Rough figures, taken from calculations and perturbed at random

Calculations on C on Si's site next to P on Si's site in α-quartz SiO2 in P3221 with approximate HSE06 yield a binding energy (positive if they attract) (between neutral defects) of 1.18 eV.
With approximate HSE06, we obtain for a Hf_Ga-Hf_Ga pair in beta-Ga2O3 in C2/m, no. 12 a binding energy (positive if they attract) (between neutral defects) of -0.03 eV.
Calculations on a Zn_Al-Si_Al pair in 2H-AlN with approximate HSE06 yield a binding energy (positive if they attract) (Si_Al(+1) + Zn_Al(-1) → Si_Al–Zn_Al(0)) of 0.1 eV.
Calculations on a V_In-Li_Zn pair in InGaZnO4 in P2/m, no. 10 (an ordered alloy) with approximate HSE06 (remark: the host may rearrange around Li_Zn–v_In(-1); Li_Zn–v_In can rearrange into a lower defect; the host may rearrange around v_In(0)) yield a binding energy (positive if they attract) (Li_Zn(-1) + v_In(0) → Li_Zn–v_In(-1)) of 0.22 eV.
Calculations on a Hf_Si-C_N pair in beta-Si3N4 with approximate HSE06 yield a binding energy (positive if they attract) (between neutral defects) of -0.57 eV.
Calculations on a V_Ga-Ca_Ga pair in wurtzite GaN with approximate HSE06 (remark: Ca_Ga–v_Ga(+2) can rearrange into a lower defect; the host may rearrange around Ca_Ga–v_Ga(+2); Ca_Ga–v_Ga can rearrange into a lower defect) yield a binding energy (positive if they attract) (Fermi level at the valence band's top) of 2.73 eV.
Calculations on a Sc_Hf-N_O pair in ordered Hf0.5Zr0.5O2 in Pc, no. 7 (an ordered alloy) with approximate HSE06 yield a binding energy (positive if they attract) (N_O(+2) + Sc_Hf(-1) → N_O–Sc_Hf(+1)) of 1.04 eV.
Calculations on Al on In's site next to Zn on In's site in bixbyite In2O3 in Ia-3 with approximate HSE06 yield a binding energy (positive if they attract) (Al_In(0) + Zn_In(0) → Al_In–Zn_In(0)) of 0.09 eV.
With approximate HSE06, we obtain for O on As's site next to Si on Ga's site in zinc-blende GaAs in F-43m a binding energy (positive if they attract) (between neutral defects) of 1.65 eV.
With approximate HSE06, we obtain for a V_O-Y_Al pair in alpha-Al2O3 in R-3c, no. 167 (remark: a lower state of Y_Al–v_O(+3) may be missing) a binding energy (positive if they attract) (Y_Al(+1) + v_O(+2) → Y_Al–v_O(+3)) of 0.78 eV.
Calculations on an O_i-P_Si pair in 4H-SiC in P6_3mc, no. 186 with approximate HSE06 yield a binding energy (positive if they attract) (Fermi level at mid-gap) of 0.14 eV.
Calculations on a Sn_In-C_As pair in CuAu-I ordered In0.5Ga0.5As (an ordered alloy) with approximate HSE06 yield a binding energy (positive if they attract) (C_As(-1) + Sn_In(+1) → C_As–Sn_In(0)) of 0.4 eV.
With approximate HSE06, we obtain for a Zr_Y-Al_Y pair in cubic Y2O3 in Ia-3, no. 206 a binding energy (positive if they attract) (Al_Y(0) + Zr_Y(0) → Al_Y–Zr_Y(0)) of 0.3 eV.
With approximate HSE06, we obtain for a Ga_Zr-F_O pair in monoclinic ZrO2 in P2_1/c, no. 14 a binding energy (positive if they attract) (F_O(+1) + Ga_Zr(-1) → F_O–Ga_Zr(0)) of 0.55 eV.
Calculations on a Sn_Hf-C_O pair in baddeleyite-type HfO2 with approximate HSE06 (remark: the host may rearrange around C_O–Sn_Hf(+6); C_O–Sn_Hf(+6) may not be converged; the host may rearrange around C_O(+6); C_O(+6) may not be converged) yield a binding energy (positive if they attract) (C_O(+6) + Sn_Hf(0) → C_O–Sn_Hf(+6)) of -0.7 eV.
With approximate HSE06, we obtain for a V_Se-N_Se pair in cubic ZnSe a binding energy (positive if they attract) (N_Se(-1) + v_Se(0) → N_Se–v_Se(-1)) of 0.25 eV.
With approximate HSE06, we obtain for Cl on S's site next to Se on S's site in 2H-MoS2 in P63/mmc (remark: Cl_S–Se_S(0) has its parts in two layers) a binding energy (positive if they attract) (Cl_S(0) + Se_S(0) → Cl_S–Se_S(0)) of 0.05 eV.
Calculations on a V_N-V_B pair in BN in F-43m, no. 216 with approximate HSE06 (remark: v_N can rearrange into a lower defect) yield a binding energy (positive if they attract) (v_B(-1) + v_N(+1) → v_B–v_N(0)) of 3.26 eV.
With approximate HSE06, we obtain for Al on Ti's site next to Na on Sr's site in tetragonal SrTiO3 in I4/mcm (remark: sensitive to the host's soft mode; the perfect host can distort, which the reference lacks; the host may rearrange around Al_Ti–Na_Sr(0)) a binding energy (positive if they attract) (Al_Ti(+1) + Na_Sr(-1) → Al_Ti–Na_Sr(0)) of 0.44 eV.
Calculations on a Ni_i-S_Si pair in Si-I with approximate HSE06 (remark: S_Si–Ni_i(-1) has rearranged away from the named sites) yield a binding energy (positive if they attract) (S_Si(0) + Ni_i(0) + e⁻ → S_Si–Ni_i(-1)) of 0.62 eV.